Estimates, from a fitted model

Bear in mind that HfSe has an ML-estimated T_m of 2400 K. Bear in mind that InAgHg2Se4 has an ML-estimated T_m of 800 K.